Values estimated by a neural network for real and hypothetical materials:

At the ML-r2SCAN level, the (001) surface of KAl2As2O in P4/mmm shows a surface energy σ of 0.22 J/m².